Task: estimate the ML-r2SCAN+rVV10 result for Ag2AlFeSe4 (space group #82).
Answer: vibrational free energy (1000 K) -458 meV/atom

Q: What does ML-r2SCAN give for Ca2MnRh2 (space group #71)?
A: The vibrational free energy (1000 K) is -423 meV/atom.

Q: What does ML-r2SCAN give for Zn2HgPt3Se2O4 (space group #2)?
A: The vibrational free energy (1000 K) is -342 meV/atom.

Q: What does ML-r2SCAN give for Bi5SeS4 (space group R-3m)?
A: The vibrational free energy (1000 K) is -511 meV/atom.

Q: What does ML-r2SCAN give for HfNb2C3 (space group #71)?
A: The vibrational free energy (1000 K) is -203 meV/atom.

Q: What does ML-r2SCAN give for SrSb(BO3)2 (space group #148)?
A: The vibrational free energy (1000 K) is -173 meV/atom.

Task: estimate the ML-r2SCAN result for HoScS3 (space group #62).
Answer: vibrational free energy (1000 K) -352 meV/atom

Q: What does ML-r2SCAN+rVV10 give for Sc2SnTe (space group #122)?
A: The vibrational free energy (1000 K) is -426 meV/atom.